Estimates, from a fitted model

# ML-estimated band gap [electron-volts]; ML-estimated Debye temperature [kelvin]; ML-estimated compression modulus [GPa]; ML-estimated point of fusion [K]; ML-estimated Young's modulus [GPa]
Co₀.₂Cu₁.₈O₂: 1.4 350 130 1288 102
Zn₀.₉₃Mn₀.₀₇O: 3.3 420 140 1875 115
BaIO₂Sb: 3.3 180 35 1209 44.3
AlGe₂Li₉Se₁₀: 2.5 260 32 1059 41.1
BaCs₂GeS₄: 3.7 160 23 1269 25.0
Ba₅Hf₄Se₁₃: 1.1 220 60 1782 72
RbScTe2O6: 3.9 260 36 1241 54
Ba₃Cl₂Ni₂O₄: 2.2 260 60 1551 74
Ge₃Sb₄: 0.36 220 42 627 55
RbP2N3O7: 3.9 270 22 622 31.2
Cu₂Se₄Te: 0.9 200 34 693 44.2
HfSTe: 0.69 190 36 1693 54
C₃H₁₅B₉Te: 4.3 310 15 536 19.5
CdTl2SnO4 (I-42m): 2.3 190 47 1086 50
NdEu₀.₉₄Ca₀.₀₆CuS₃: 1.8 270 59 1520 81
NdSe₂V: 0.59 250 72 1830 92
Br₆MoN₄: 2.1 130 10 350 14.5
scandium iodide (ScI₃): 2.8 130 14 1009 23.5
Rb7YTe2P6S18: 2.4 180 16 884 21.0
BiOCl0.2Br0.8: 2.8 170 46 894 59
InHg4As2.25Br3.75: 1.8 130 25 630 29.4
As₂CdK₄S₈ (P2/c): 2.5 210 20 880 26.0
InP0.69Sb0.31: 0.8 260 61 1056 74
FH₂Tb (R3̄m): 3.1 380 77 1374 112